LiSeF5 in Cc / ML-DFT (r2SCAN) (remark: without LO-TO splitting) / highest phonon wavenumber at q = 0 (without LO–TO splitting) 690 cm^-1
RhOF in P-1 / ML-r2SCAN+U (remark: without LO-TO splitting) / highest phonon wavenumber at q = 0 (without LO–TO splitting) 668 cm^-1
rubidium gadolinium molybdenum oxide (RbGdMo2O8) in Pbcn / ML-DFT (r2SCAN) (remark: without LO-TO splitting) / highest phonon wavenumber at q = 0 (without LO–TO splitting) 973 cm^-1
VFe3Rh8 in P4 / ML-DFT (r2SCAN) (remark: without LO-TO splitting) / highest phonon wavenumber at q = 0 (without LO–TO splitting) 271 cm^-1